At the ML-r²SCAN+rVV10 level, amorphous Y20.2Hf16.5O63.3 (remark: a learned potential made the glass) shows an elastic modulus of 128 GPa.
At the ML-r²SCAN+rVV10 level, amorphous Si25.9B6.1P2O66 (remark: a learned potential made the glass) shows an elastic modulus of 54 GPa.